Estimates for ideal, clean interfaces

compound, method, remark, result
MoN (10-11) [P63mc] deposited on MoC (11-20) [P-6m2], surrogate r2SCAN+rVV10, -, work of interfacial separation 4.37 J m⁻²
Cr3C2 (101) [Pnma] deposited on ScPO4 (100) [I41/amd], surrogate r2SCAN+rVV10, this method failed a lab check: work of separation, work of interfacial separation 0.96 J m⁻²
Pd4S (100) [P-421c] deposited on HgCdO2 (100) [C2/m], surrogate r2SCAN+rVV10, this method failed a lab check: work of separation, work of interfacial separation 1.46 J m⁻²
Zn (0001) [P63/mmc] deposited on BaAg5 (0001) [P6/mmm], surrogate r2SCAN+rVV10, -, work of interfacial separation 1.64 J m⁻²
Rh (110) [Fm-3m] deposited on Sn2S3 (001) [Pnma], surrogate r2SCAN+rVV10, this method failed a lab check: work of separation, work of interfacial separation 2.25 J m⁻²
LuPd (110) [Pm-3m] deposited on IrAs3 (110) [Im-3], surrogate r2SCAN+rVV10, this method failed a lab check: work of separation, work of interfacial separation 2.56 J m⁻²
CaO2H2 (0001) [P-3m1] deposited on CuBSe2 (101) [I-42d], surrogate r2SCAN+rVV10, -, work of interfacial separation 0.31 J m⁻²
Cs (100) [Im-3m] deposited on NaMgAs (101) [P4/nmm], surrogate r2SCAN+rVV10, this method failed a lab check: work of separation, work of interfacial separation 0.31 J m⁻²
Ba4As2O (001) [I4/mmm] deposited on ZnGeP2 (110) [I-42d], surrogate r2SCAN+rVV10, -, work of interfacial separation 1.06 J m⁻²
HoHg (111) [Pm-3m] deposited on Ta2GaC (0001) [P63/mmc], surrogate r2SCAN+rVV10, -, work of interfacial separation 3.31 J m⁻²
Fm-3m Pt(111) on Fm-3m TmN(100), surrogate r2SCAN+rVV10, this method failed a lab check: work of separation, work of interfacial separation 2.75 J m⁻²
BaO2 (110) [I4/mmm] deposited on PbS (100) [Fm-3m], surrogate r2SCAN+rVV10, -, work of interfacial separation 0.62 J m⁻²
Ir (111) [Fm-3m] deposited on Bi2Se3 (0001) [R-3m], surrogate r2SCAN+rVV10, this method failed a lab check: work of separation, work of interfacial separation 1.22 J m⁻²
Mo2N (100) [I41/amd] deposited on TaAs2 (20-1) [C2/m], surrogate r2SCAN+rVV10, -, work of interfacial separation 2.55 J m⁻²
P-3m1 TiTe2(0001) on Fm-3m PbSe(111), surrogate r2SCAN+rVV10, this method failed a lab check: work of separation, work of interfacial separation 0.3 J m⁻²
Im-3m Li(100) on I4/mmm NbGa3(001), surrogate r2SCAN+rVV10, -, work of interfacial separation 2.08 J m⁻²
I4/mmm In(001) on P63/mmc ZrNi3(10-11), surrogate r2SCAN+rVV10, -, work of interfacial separation 3.2 J m⁻²
C2/m MgV2O6(001) on F-43m BAs(110), surrogate r2SCAN+rVV10, -, work of interfacial separation 1.39 J m⁻²
Pm-3m NbIr3(110) on P6/mmm ThNi2(10-11), surrogate r2SCAN+rVV10, -, work of interfacial separation 4.86 J m⁻²
Ca(001) on Ni2Si(100) (Co2Si structure), surrogate r2SCAN+rVV10, "this method has passed no lab check, and failed one on pairs that react", work of separation (WoS) 2.48 J m⁻²
Ti3Al (10-10) [P63/mmc] deposited on SrMg2N2 (10-11) [P-3m1], surrogate r2SCAN+rVV10, this method failed a lab check: work of separation, work of interfacial separation 2.13 J m⁻²
PrMg (100) [Pm-3m] deposited on Ti (10-11) [P63/mmc], surrogate r2SCAN+rVV10, -, work of interfacial separation 2.57 J m⁻²
Im-3m Ir3Ge7(110) on I4122 CdAs2(110), surrogate r2SCAN+rVV10, this method failed a lab check: work of separation, work of interfacial separation 1.24 J m⁻²
HfRu (110) [Pm-3m] deposited on Ca3WO6 (10-1) [P21/c], surrogate r2SCAN+rVV10, this method failed a lab check: work of separation, work of interfacial separation 2.58 J m⁻²